Machine-learning estimates, not calculations

formula & method & work of separation [J/m²] \\
\hline
Ba2HfS4(110) on top of Ba2ZnSb2(110) & ML-predicted r2SCAN+rVV10 & 0.7 \\
PrPt2(110) on top of ZrB12(110) & ML-predicted r2SCAN+rVV10 & 3.9 \\